# A fitted model's guesses for real and hypothetical materials

Calculations on MgNb on amorphous ZrO2 with ML-DFT-r2SCAN (remark: a learned potential made the glass) yield an unrelaxed work of separation of 2.1 J m⁻².
Calculations on the CaTiO3(100)/W(110) interface with ML-r2SCAN+rVV10 with HSE06 band edges yield a ΦBn of 0.1 eV.
With ML-DFT-r2SCAN, we obtain for SrAl2Zn2Pt (P4_2/nmc, tetragonal) an estimated band gap of 0.0 eV.
With ML-r2SCAN+rVV10, we obtain for Y6NiBr10 (P-1, triclinic) a ΔEf of -1.8 eV per atom.
With ML-r2SCAN+rVV10, we obtain for Sc4GeSe4 (C2/m, monoclinic) (remark: without LO-TO splitting) a highest Γ-point phonon frequency of 281 cm-1.
Calculations on niobium dissolved at low concentration in elemental tin (Sn) (I4_1/amd, tetragonal) with ML-DFT-r2SCAN yield a dissolution energy from the elemental solute of 1.6 eV.
With ML-DFT-r2SCAN, we obtain for Sr3O2(O2) (I4/mmm) an estimated band gap of 3.1 eV.
Calculations on non-crystalline Ge3Se79S18 with ML-r2SCAN+rVV10 (remark: a learned potential made the glass) yield an energy of formation from the elements of 0.1 eV per atom.
With ML-r2SCAN+rVV10, we obtain for amorphous Hf33Zn25W23Ge19 oxide (remark: a learned potential made the glass) an elastic modulus of 77 GPa.
With ML-DFT-r2SCAN, we obtain for ordered Hf2.5Zr2.5Sn3 (Amm2, orthorhombic) a bare plasma frequency ωpl of 2.6 eV.
With ML-DFT-HSE06, we obtain for lead metatantalate (PbTa2O6) (Pnma, orthorhombic) a ΔEf of -2.6 eV per atom.
Calculations on CsAu(110) (Pm-3m) on GeTe(100) (Fm-3m) with ML-r2SCAN+rVV10 with HSE06 band edges yield a ΔEv (CsAu relative to GeTe) of -0.7 eV.